# Machine-learning estimates for real and hypothetical materials (not first-principles results)

With ML-r2SCAN, we obtain for amorphous zinc tungsten germanium indium oxide (Zn0.49W0.25Ge0.2In0.06O1.73) (remark: a learned potential made the glass) an εs of 11.4.

With ML-r2SCAN, we obtain for amorphous Ni72Bi22B6 oxide (remark: a learned potential made the glass) an εs of 16.1.

With ML-r2SCAN, we obtain for amorphous Te-Ge-Se (17 at.% Ge and 7 at.% Se, balance Te) (remark: a learned potential made the glass) an εs of 27.7.

Calculations on amorphous H-Lu-N (33 at.% Lu and 33 at.% N, balance H, 2.243 g/cm3) with ML-r2SCAN (remark: a learned potential made the glass) yield an εs of 12.9.

Calculations on amorphous phosphorus titanium oxide (P0.62Ti0.38O2.31) with ML-r2SCAN (remark: a learned potential made the glass) yield an εs of 10.5.

With ML-r2SCAN, we obtain for amorphous Te-Sr-Ge (35 at.% Sr and 20 at.% Ge, balance Te) (remark: a learned potential made the glass) an εs of 18.2.

With ML-r2SCAN, we obtain for amorphous IGZO (Ga:In:Zn = 53:42:5) (remark: a learned potential made the glass) an εs of 13.6.

With ML-r2SCAN, we obtain for amorphous SiBaON (37 at.% Si, 2.8 at.% Ba, 27.1 at.% O and 33.1 at.% N) (remark: a learned potential made the glass) an εs of 7.36.